Crystal & Theory & Remark & Material density [g/cm^3] \\
\hline
non-crystalline 43.6In$_{2}$O$_{3}$–28.6MgO–21.1SnO$_{2}$–6.8Ta$_{2}$O$_{5}$ (mol%) & ML-r²SCAN+rVV10 & a learned potential made the glass & 6.54 \\
non-crystalline 60.4ZrO$_{2}$–20.9MgO–9.9Ta$_{2}$O$_{5}$–8.8HfO$_{2}$ (mol%) & ML-r²SCAN+rVV10 & a learned potential made the glass & 6.14 \\
a-Co$_{78}$Cu$_{6}$Y$_{9}$B$_{7}$ & ML-r²SCAN & a learned potential made the glass & 7.95 \\
non-crystalline Sb$_{31}$P$_{9}$S$_{34}$Se$_{26}$ & ML-r²SCAN+rVV10 & a learned potential made the glass & 4.23 \\
non-crystalline Ge$_{34}$Sb$_{21}$Se$_{45}$ & ML-r²SCAN+rVV10 & a learned potential made the glass & 5.05 \\
amorphous Hf72La17Si11 oxide & ML-r²SCAN+rVV10 & a learned potential made the glass & 8.11 \\
amorphous Ga6Se49Te45 & ML-r²SCAN+rVV10 & a learned potential made the glass & 5.11 \\
non-crystalline Si$_{18}$Ge$_{3}$Se$_{67}$S$_{12}$ & ML-r²SCAN+rVV10 & a learned potential made the glass & 3.46 \\
non-crystalline Ge$_{13}$Te$_{80}$Se$_{7}$ & ML-r²SCAN+rVV10 & a learned potential made the glass & 5.45 \\
amorphous As34Ti24Te42 & ML-r²SCAN+rVV10 & a learned potential made the glass & 5.15 \\
non-crystalline 61.3Ga$_{2}$O$_{3}$–25.8SiO$_{2}$–12.9MgO (mol%) & ML-r²SCAN+rVV10 & a learned potential made the glass & 4.53 \\
non-crystalline Ge$_{49}$Sn$_{12}$Se$_{39}$ & ML-r²SCAN+rVV10 & a learned potential made the glass & 5.16 \\
non-crystalline 66ZrO$_{2}$–29.3ZnO–4.7Al$_{2}$O$_{3}$ (mol%) & ML-r²SCAN+rVV10 & a learned potential made the glass & 5.34 \\
amorphous Sn67Sb17Ti16 oxide & ML-r²SCAN+rVV10 & a learned potential made the glass & 6.10 \\
non-crystalline 37.3Y$_{2}$O$_{3}$–21.4B$_{2}$O$_{3}$–41.3SrO (mol%) & ML-r²SCAN+rVV10 & a learned potential made the glass & 4.41 \\
amorphous Cu81Mo19 & ML-r²SCAN & a learned potential made the glass & 9.14 \\